Calculated results with some random noise added

At the approximate HSE06 level, a complex of F on the O site and an extra, interstitial O atom in ferroelectric orthorhombic HfO2 (remark: F_O–O_i(-1) has rearranged away from the named sites) shows a binding energy of the pair in charge state -1 of 1.08 eV.